Approximate values: calculated results with some random noise added.

Our approximate HSE06 estimate of the segregation energy (from the interior of Si0.5Ge0.5) for S in place of Ge or Si at the interface of Si0.5Ge0.5 on Si(111) (1.95×10¹⁴ per cm²) (remark: the alloy is an ordered stand-in) is about -0.1 eV.
With approximate r2SCAN+rVV10 with HSE06 band edges, the electron barrier from the lower sheet into the upper for a GaGeTe/InSe heterobilayer is about 0.11 eV.
The approximate r2SCAN (VASP, relaxed) value of the segregation energy from the bulk for the Se impurity occupying Si site 10 in the amorphous Ti0.50Si0.50 contact film on Si (sample 21, neighbouring atoms: 7 Ti and 2 Si) is about -1.29 eV.
What does approximate HSE06 give for the segregation energy (from the interior of InP) of Zn incorporated on Al or In sites at the In0.5Al0.5As/InP(001) heterojunction interface (1.43×10¹⁴/cm²)? about -0.14 eV.
With approximate r²SCAN, the binding energy (positive if they attract) (N_S(-1) + W_Mo(0) → N_S–W_Mo(-1)) for the N_S-W_Mo complex in 2H-molybdenum disulfide is -0.1 eV.
Result for Ag migration by the interstitial mechanism in ZnS (F-43m, zinc-blende, charge +1), approximate r²SCAN level, migration barrier (in all three dimensions): 0.8 eV.
Approximate r²SCAN binding energy (positive if they attract) (C_O(-2) + Cu_i(-1) → C_O–Cu_i(-3)) for the C_O-Cu_i complex in alpha-alumina (R-3c) (remark: the host may rearrange around C_O–Cu_i(-3); the host may rearrange around Cu_i(-1); a level of C_O–Cu_i may be missing): 1.07 eV.
Going by approximate HSE06, the migration barrier (in all three dimensions) for Ga migration by the interstitial mechanism in Ge (Fd-3m, diamond-cubic, charge +1) should be about 1.0 eV.
Estimated segregation energy (from the interior of GaP) for Na as an interstitial at the interface of GaP on Si(001) (1.69×10¹⁴ per cm²) (approximate r²SCAN): -0.26 eV.
With approximate r2SCAN+rVV10, the unrelaxed work of separation for a ZrSiTe contact to single-layer ZrS2 is 0.33 J/m².
Question: For Mg on Ga's site next to O on As's site in zinc-blende GaAs (F-43m), what is the transition level below conduction band (0/-1) in approximate HSE06? Answer: about 0.11 eV.
The short answer is that the approximate r²SCAN migration barrier (along [0 0 1]) for Ta migration by the vacancy mechanism in SnO2 (P42/mnm, rutile, on Sn's site, paired with a vacancy of Sn, charge -3) is 3.39 eV.
Using approximate HSE06, we find that the segregation energy (from the interior of Al0.25Ga0.75As) for B in place of Al or Ga at the interface of Al0.25Ga0.75As on GaAs(001) (1.56×10¹⁴ per cm²) is -0.02 eV.
Approximate HSE06 puts the transition level below conduction band (-3/-4) for C on Al's site next to N on O's site in α-Al2O3 (R-3c) (remark: C_Al–N_O(-4) has rearranged away from the named sites; C_Al–N_O(-4) may not be converged; the host may rearrange around C_Al–N_O(-4)) at about 0.8 eV.
Q: What is the approximate r²SCAN segregation energy (from the interior of In0.25Ga0.75N) for substitutional P on the N site at the In0.25Ga0.75N/GaN(0001) interface (0.71×10¹⁴/cm²)? A: -0.2 eV.
Using approximate r²SCAN, we find that the energy relative to the main interface site (in place of Si, in the interior of Si0.5Ge0.5) for Al substituting for Ge or Si at the Si0.5Ge0.5/Si(001) heterointerface (1.69×10¹⁴/cm²) (remark: the alloy is an ordered stand-in) is 0.0 eV.
Evaluating the migration barrier (in all three dimensions) for Ag diffusing interstitially in cuprite cuprous oxide (q=+1) (remark: The lowest form's or the saddle's largest moves, in the smaller cell and then in HSE06, add up to over 0.8 Å, so HSE06's value is less sure) with approximate r²SCAN gives about 0.1 eV.
Going by approximate HSE06, the segregation energy (from the interior of Si) for In replacing Ge or Si at the interface between Ge and the Si(001) substrate (1.69×10¹⁴/cm²) should be about -0.55 eV.
